Estimates for ideal, clean interfaces

Crystal, Functional, Remark, Interface separation energy [J m-2]
NbP(103) (I4_1md) grown on NbSe3(10-1) (P2_1/m), ML-predicted r2SCAN+rVV10, -, 0.57
Ti3AlN(110) (Pm-3m) grown on RbDyS2(10-14) (R-3m), ML-predicted r2SCAN+rVV10, this method failed a lab check: work of separation, 2.02